ML-DFT (r2SCAN) predicts that cubic Mn1 Re3 Si4 Ti24 in Pm3̄, #200 has a magnetisation μ0M of 0.069 T.
ML-DFT (r2SCAN) predicts that triclinic Mn2 O12 Zr5 in P1̄, #2 has a magnetisation μ0M of 0.002 T.
ML-r²SCAN+rVV10 predicts that monoclinic F1 O4 Sn2 V1 in P2₁, #4 has a magnetisation μ0M of 0.053 T.
ML-DFT (r2SCAN) predicts that Na6CaTl2Ni4Pd in Cmmm has a magnetisation μ0M of 0.008 T.
ML-r²SCAN+U predicts that hexagonal Ca1 Mn2 O4 in P6̄, #174 has a magnetisation μ0M of 0.001 T.
ML-r²SCAN+U predicts that rhombohedral Co1 Rh3 Se6 in R3̄m, #166 has a magnetisation μ0M of 0.010 T.
ML-DFT (r2SCAN) predicts that monoclinic Nb1 Np1 S3 Sr1 in P2₁/m, #11 has a magnetisation μ0M of 0.264 T.
ML-DFT (r2SCAN) predicts that V4Si in Pbcm has a magnetisation μ0M of 0.019 T.
ML-r²SCAN+U predicts that orthorhombic B1 Fe1 O4 Sr1 in Pnma, #62 has a magnetisation μ0M of 0.000 T.
ML-r²SCAN+U gives rhombohedral Ba2 Ni1 O12 U3 in R3̄m, #166 a magnetisation μ0M of 0.091 T.
ML-DFT (r2SCAN) gives orthorhombic Fe2 Na1 Ni1 in Cmcm, #63 a magnetisation μ0M of 0.001 T.
ML-DFT (r2SCAN) predicts that tetragonal Cu1 F6 P1 in P4/mbm, #127 has a magnetisation μ0M of 0.025 T.